crystal  functional  remark  threshold shift [V]
a-SiO2/a-HfO2 (oxide layer: 75% Ga + 25% Y)  ML-r2SCAN meta-GGA  a learned potential made the glass; this method failed a lab check; the HfO2 is largely crystalline  -0.034
amorphous SiO2/HfO2 with an oxide layer of 75% Sc and 25% Mg  ML-r2SCAN meta-GGA  a learned potential made the glass; this method failed a lab check; the HfO2 is largely crystalline  -0.185